Approximate values from a learned model (not calculations):

At the ML-r2SCAN level, MgCa₇O₈ (P3m1) shows a characteristic Debye temperature Θ of 620 K.
According to ML-r2SCAN, Zr₃AlTe (Cmcm) has a characteristic Debye temperature Θ of 325 K.
At the ML-r2SCAN level, BaPdCr₃ (I4mm) shows a characteristic Debye temperature Θ of 235 K.
According to ML-r2SCAN, Ca₂IrSi (R3m) has a characteristic Debye temperature Θ of 195 K.
According to ML-r2SCAN, VWPt₃ (Cmcm) has a characteristic Debye temperature Θ of 348 K.
According to ML-r2SCAN, Ca₃Zn₃Ga₂ (Cmcm) has a characteristic Debye temperature Θ of 310 K.
At the ML-r2SCAN+rVV10 level, Ag₂ReCl₆ (R-3) shows a characteristic Debye temperature Θ of 150 K.
According to ML-r2SCAN, Ag₈InGa₄ (C2/m) has a characteristic Debye temperature Θ of 191 K.
According to ML-r2SCAN, FeMgPdCu (Amm2) has a characteristic Debye temperature Θ of 334 K.
At the ML-r2SCAN+rVV10 level, Rb₂PbThSe₄ (P2/m) shows a characteristic Debye temperature Θ of 190 K.
According to ML-r2SCAN, V₆Ni₈Pd₃Rh₁₆ (Immm) has a characteristic Debye temperature Θ of 463 K.
According to ML-r2SCAN, Th2Re2Sn2Ge (C2/m) has a characteristic Debye temperature Θ of 243 K.
According to ML-r2SCAN, Rb₉Y₃Zr₁₂O₃₂F₂ (P-1) has a characteristic Debye temperature Θ of 390 K.
According to ML-r2SCAN, La3HfBi12 (P4/mmm) has a characteristic Debye temperature Θ of 118 K.
According to ML-r2SCAN+rVV10, InSc₃Se₂ (I4/mmm) has a characteristic Debye temperature Θ of 346 K.
At the ML-r2SCAN level, Sc5In2C3 (R-3m) shows a characteristic Debye temperature Θ of 465 K.
According to ML-r2SCAN, Er3HfCo3Sb5 (F-43m) has a characteristic Debye temperature Θ of 286 K.
At the ML-r2SCAN+rVV10 level, Mg₂Au₂Bi (P4/mbm) shows a characteristic Debye temperature Θ of 167 K.
According to ML-r2SCAN, SrLa₂Zn₃ (P4/mmm) has a characteristic Debye temperature Θ of 226 K.
At the ML-r2SCAN+rVV10 level, BaPr₁₄Zr₄Ni₁₄Te₁₅ (I-4m2) shows a characteristic Debye temperature Θ of 260 K.
According to ML-r2SCAN, GaW4Mo3 (Immm) has a characteristic Debye temperature Θ of 403 K.
At the ML-r2SCAN level, Y₃HfSi₈ (R3m) shows a characteristic Debye temperature Θ of 451 K.
According to ML-r2SCAN, Sn₂IrCu (P4/mmm) has a characteristic Debye temperature Θ of 236 K.
According to ML-r2SCAN, K2CaCu2 (P4/mbm) has a characteristic Debye temperature Θ of 192 K.
According to ML-r2SCAN, Tb2Zr4GaSnIr3 (I422) has a characteristic Debye temperature Θ of 240 K.
At the ML-r2SCAN level, MoPt₈ (I4/mmm) shows a characteristic Debye temperature Θ of 281 K.
According to ML-r2SCAN, Mg₂AgZn₁₆ (C2/m) has a characteristic Debye temperature Θ of 295 K.
According to ML-r2SCAN, HfIr₄Pt (Cmmm) has a characteristic Debye temperature Θ of 381 K.
At the ML-r2SCAN level, LiHf3Sc5In3Pd4 (Cmmm) shows a characteristic Debye temperature Θ of 278 K.
At the ML-r2SCAN level, ZrMo₃Ir (C2/m) shows a characteristic Debye temperature Θ of 382 K.
At the ML-r2SCAN level, SnGeMoO₆ (P4₂nm) shows a characteristic Debye temperature Θ of 598 K.
At the ML-r2SCAN level, Sr₂B (Pnma) shows a characteristic Debye temperature Θ of 178 K.